Surrogate-model predictions

- Pm-3n V3Si(110) on R-3m Y2C(0001): ML-estimated r²SCAN+rVV10 work of separation 2.7 J/m2